Learned estimates of DFT results.

| compound | symmetry | case | method | remark | result |
|---|---|---|---|---|---|
| MgGa2O4(001) with a Ta(110) overlayer | - | - | ML-r2SCAN+rVV10 with HSE06 band edges | - | n-SBH 0.9 eV |
| Si0.1875Ge0.8125/Sn on Si0.75Ge0.25(001) | - | - | ML-HSE06 + spin-orbit coupling | this method failed a lab check | conduction band offset Ec(Sn) − Ec(Si0.1875Ge0.8125) -0.1 eV |
| Be3Ga2P4 | C2/c | (100) surface | ML-r2SCAN+rVV10 | - | VBM depth below vacuum 5.2 eV |
| film of a-Y0.9La0.1O1.5 on 1L WSe2 | - | - | ML-r2SCAN with hybrid band edges | a learned potential made the glass; this method failed a lab check | conduction band offset (barrier for electrons) 2.7 eV |
| SrHI3O9 | P21/c | - | ML-HSE06 | - | estimated E_gap 4.9 eV |
| KTlCu2Hg3PdS7 | R3m | at 300 K | ML-r²SCAN | - | isotopically pure lattice thermal conductivity 0.5 W/(m·K) |
| Sb2S3(100)/Sb2Te(0001) junction | - | - | ML-r2SCAN+rVV10 | this method failed a lab check | work of separation W_sep 0.3 J/m^2 |
| Zn2CoAg6 | P-3m1 | - | ML-r²SCAN | - | plasma frequency 5.4 eV |